Surrogate-model predictions

| compound | symmetry | case | theory | remark | result |
|---|---|---|---|---|---|
| 2H-WSe$_2$ | - | substitutional Re impurity at the W site next to an interstitial K atom (Re$_{\mathrm{W}}$–K$_{\mathrm{i}}$) | estimated HSE06 | - | association energy for Re$_{\mathrm{W}}^{•}$ + K$_{\mathrm{i}}^{•}$ -> (Re$_{\mathrm{W}}$–K$_{\mathrm{i}}$)$^{••}$ (energy cost of separating the pair) -0.42 eV |
| zinc-blende InP | F-43m | Cd on In's site next to interstitial F | surrogate HSE06 | - | association energy for neutral pair from neutral constituents (energy cost of separating the pair) 0.88 eV |
| diamond cubic Si | - | Al on a lattice site next to an interstitial Na atom (Al$_{\mathrm{Si}}$–Na$_{\mathrm{i}}$) | ML-HSE06 | - | association energy for Al$_{\mathrm{Si}}$′ + Na$_{\mathrm{i}}^{•}$ -> (Al$_{\mathrm{Si}}$–Na$_{\mathrm{i}}$)$^{×}$ (energy cost of separating the pair) 0.57 eV |
| α-Al2O3 | R-3c | Ga on Al's site next to Lu on Al's site | ML-predicted HSE06 | - | association energy for Fermi energy at mid-gap (energy cost of separating the pair) 0.03 eV |
| monoclinic HfO2 | P21/c | N on O's site next to interstitial Hf | surrogate HSE06 | shallow levels aren't counted | (5+/7+) charge transition level above the VBM 0.61 eV |
| β-Si3N4 | P63/m | Cd on Si's site next to Zn on Si's site | surrogate HSE06 | - | association energy for Cd$_{\mathrm{Si}}$′′ + Zn$_{\mathrm{Si}}$′′ -> (Cd$_{\mathrm{Si}}$–Zn$_{\mathrm{Si}}$)′′′′ (energy cost of separating the pair) -2.04 eV |
| α-quartz SiO$_2$ | P3$_2$21 | interstitial vanadium diffusion, neutral charge state | ML-HSE06 | - | migration barrier 0.9 eV |
| CuAu-I ordered InGaAs2 | P-4m2 | Cd on Ga's site next to Fe on In's site, an ordered alloy | ML-predicted HSE06 | - | association energy for Cd$_{\mathrm{Ga}}$′ + Fe$_{\mathrm{In}}^{×}$ + h⁺ -> (Cd$_{\mathrm{Ga}}$–Fe$_{\mathrm{In}}$)$^{×}$ (energy cost of separating the pair) 0.2 eV |
| cubic Y$_2$O$_3$ | - | substitutional Hf impurity at the Y site next to a substitutional Lu impurity at the Y site (HfY–LuY) | ML-predicted HSE06 | - | association energy for neutral pair from neutral constituents (energy cost of separating the pair) 0.12 eV |
| h-boron nitride | - | Cu incorporated on the B sublattice adjacent to Se incorporated on the N sublattice | ML-predicted HSE06 | - | association energy for neutral pair from neutral constituents (energy cost of separating the pair) 5.84 eV |
| cuprite (Cu$_2$O) | - | Cu vacancy next to an interstitial Mn atom (V$_{\mathrm{Cu}}$–Mn$_{\mathrm{i}}$) | estimated HSE06 | shallow levels aren't counted | (0/1+) charge transition level above the VBM 1.61 eV |
| CaF2 | Fm-3m | La on Ca's site next to interstitial Ni | estimated HSE06 | - | association energy for neutral pair from neutral constituents (energy cost of separating the pair) 1.12 eV |
| rutile GeO$_2$ | P4$_2$/mnm | Sb$_{\mathrm{i}}$ diffusion, 5+ charge state | ML-predicted r2SCAN | - | migration barrier 2.07 eV |
| rutile SnO$_2$ | P4$_2$/mnm | substitutional Al impurity at the Sn site next to an interstitial Cu atom (Al$_{\mathrm{Sn}}$–Cu$_{\mathrm{i}}$) | ML-estimated HSE06 | shallow levels aren't counted | (1+/2+) charge transition level above the VBM 0.62 eV |
| zinc blende GaAs | - | substitutional Ag impurity at the Ga site next to a substitutional Sr impurity at the Ga site (AgGa–SrGa) | surrogate HSE06 | shallow levels aren't counted | (3-/2-) charge transition level below the CBM 0.41 eV |
| InGaZnO$_4$ | P2/m | substitutional Re impurity at the Ga site next to a substitutional W impurity at the In site (ReGa–WIn), ordered mixed crystal | ML-predicted HSE06 | - | association energy for neutral pair from neutral constituents (energy cost of separating the pair) 0.28 eV |
| ordered Hf$_{0.5}$Zr$_{0.5}$O$_2$ | Pc | substitutional In impurity at the Hf site next to a substitutional Y impurity at the Hf site (InHf–YHf), ordered mixed crystal | ML-estimated HSE06 | shallow levels aren't counted | (2-/0) charge transition level above the VBM 1.1 eV |
| zinc blende GaSb | F$\bar{4}$3m | Zr$_{\mathrm{i}}$ diffusion, neutral charge state | ML-predicted r2SCAN | - | migration barrier 1.5 eV |
| wurtzite BeO | P6$_3$mc | substitutional Si impurity at the Be site next to an interstitial Fe atom (Si$_{\mathrm{Be}}$–Fe$_{\mathrm{i}}$) | estimated HSE06 | - | association energy for Si$_{\mathrm{Be}}^{••}$ + Fe$_{\mathrm{i}}^{•••}$ -> (Si$_{\mathrm{Be}}$–Fe$_{\mathrm{i}}$)$^{•••••}$ (energy cost of separating the pair) -3.53 eV |
| 4H-SiC | - | substitutional Br impurity at the Si site next to a substitutional S impurity at the C site (BrSi–SC) | ML-HSE06 | shallow levels aren't counted | (0/1+) charge transition level below the CBM 0.53 eV |
| GaP | F-43m | Mn migration by the interstitial mechanism, zinc-blende, charge 0 | estimated r2SCAN | - | migration barrier 0.49 eV |
| A-type La$_2$O$_3$ | - | substitutional Br impurity at the O site next to a substitutional Hf impurity at the La site (BrO–HfLa) | surrogate HSE06 | - | association energy for neutral pair from neutral constituents (energy cost of separating the pair) 1.25 eV |
| monoclinic ZrO2 | P21/c | Zn on Zr's site next to interstitial F | ML-estimated HSE06 | - | association energy for Zn$_{\mathrm{Zr}}$′ + F$_{\mathrm{i}}^{×}$ -> (Zn$_{\mathrm{Zr}}$–F$_{\mathrm{i}}$)′ (energy cost of separating the pair) 1.48 eV |
| cubic ZnS | - | substitutional Mg impurity at the Zn site next to a substitutional Ti impurity at the Zn site (MgZn–TiZn) | surrogate HSE06 | - | association energy for Fermi energy at the valence band edge (energy cost of separating the pair) 0.06 eV |